Calculated results with some random noise added

With approximate HSE06, we obtain for F on O's site next to F on O's site in rutile SnO2 (P42/mnm) a binding energy (positive if they attract) (between neutral defects) of -0.63 eV.